Estimated by a model fitted to DFT

At the ML-predicted r²SCAN+rVV10 level, P6/mmm ZrB2(10-11) on Im-3m Ra(110) shows a work of separation of 1.58 J/m².

At the ML-predicted r²SCAN+rVV10 level, NaCl-type InTe(100) grown on hexagonal LiO(10-12) (remark: this method failed a lab check: work of separation) shows a work of separation of 0.89 J/m².

According to ML-predicted r²SCAN+rVV10, the Zr(0001)–CaF2(111) interface (remark: this method failed a lab check: a work of adhesion's change between two substrates) has a work of separation of 0.78 J/m².

At the ML-predicted r²SCAN+rVV10 level, tetragonal YSi2(103) grown on CuAu-type NbIr(101) shows a work of separation of 3.36 J/m².

At the ML-predicted r²SCAN+rVV10 level, the Cr(110)–Pt-terminated PtCoO2(0001) interface (remark: this method has passed no lab check, and failed one on pairs that react) shows a work of separation of 6.51 J/m².

At the ML-predicted r²SCAN+rVV10 level, P-6m2 MoP(0001) on Imm2 Cu2GeTe3(010) shows a work of separation of 2.69 J/m².

At the ML-predicted r²SCAN+rVV10 level, cubic BaMoO3(110) grown on face-centered cubic Pd(111) shows a work of separation of 1.68 J/m².

At the ML-predicted r²SCAN+rVV10 level, hexagonal AuSn(10-10) grown on tetragonal Ba2ZnN2(110) (remark: this method failed a lab check: work of separation) shows a work of separation of 1.2 J/m².

According to ML-predicted r²SCAN+rVV10, Pnma Sb2Se3(100) on Pbam PbZrO3(100) has a work of separation of 0.45 J/m².

According to ML-predicted r²SCAN+rVV10, orthorhombic TiSi(001) grown on cubic YMg(110) has a work of separation of 2.31 J/m².

At the ML-predicted r²SCAN+rVV10 level, tetragonal Ta4N5(001) grown on CsCl-type HoRh(100) shows a work of separation of 3.41 J/m².

According to ML-predicted r²SCAN+rVV10, Im-3m Mo(110) on C2/m TaAs2(10-1) has a work of separation of 3.02 J/m².